Machine-learning estimates, not calculations

Re on Hf's site next to W on Hf's site in monoclinic HfO2 (space group P21/c) was studied in ML-predicted hybrid DFT (HSE06), where its binding energy (Re(Hf)[0] + W(Hf)[0] ⇌ (Re(Hf)-W(Hf))[0], positive if bound) equals 0.13 eV.